Predictions of a model fitted to DFT for known or invented materials.

Crystal, Space group, Case, Method, Remark, Result
Fe₂Rb₃Br₉, "P4/mmm, #123", -, ML-r2SCAN+U+rVV10 and HSE06, -, ε_inf 3.68
GaTlMgF₆, "P312, #149", absolute temperature 300 K, ML-r²SCAN, -, lattice thermal conductivity κl in the absence of isotopic disorder 1.46 W m⁻¹ K⁻¹
Pt₃IrTiHf₃(1 1 1) slab, "Aem2, #39", -, ML-r²SCAN, -, WF 4.00 eV
IrSi/AlN (0001) contact, -, -, ML-r2SCAN with HSE06 band edges, this method failed a lab check, electron barrier height 3.06 eV
InTi, "P4/mmm, #123", "migration of the Ti vacancy, path: the easiest", ML-r2SCAN on a learned potential's paths, -, migration energy 1.53 eV
Mo, Pm-3n, dilute Sb solute, ML-r²SCAN, -, dissolution energy from the elemental solute 0.29 eV
amorphous lanthanum titanium zirconium oxide (La₀.₄₁Ti₀.₃₈Zr₀.₂₁O₁.₇₉₅), -, -, ML-r²SCAN, a learned potential made the glass, static dielectric constant 24.4
YCu₅/Ge (111) contact, -, -, ML-r2SCAN with HSE06 band edges, this method failed a lab check, electron barrier height 0.39 eV
amorphous As52In12Te36, -, -, ML-r²SCAN, a learned potential made the glass, static dielectric constant 22.7
K₀.₅Na₀.₅NbO₃/K₀.₅Ag₀.₅TaO₃ heterojunction grown on KTa₀.₇₅Nb₀.₂₅O₃(001), -, -, an ML model of a dielectric-dependent hybrid + spin-orbit coupling, this method failed a lab check, VBO (first layer − the second layer) -0.05 eV
CdAgCsTe₂(1 1 4) slab, "I4̄m2, #119", -, ML-r2SCAN+rVV10, -, E_surf 0.37 J/m²
SrSn₀.₂₅Ti₀.₇₅O₃/NaTaO₃ heterojunction grown on BaHf₀.₂₅Ti₀.₇₅O₃(001), -, -, an ML model of a dielectric-dependent hybrid + spin-orbit coupling, this method failed a lab check, VBO (first layer − the second layer) 0.13 eV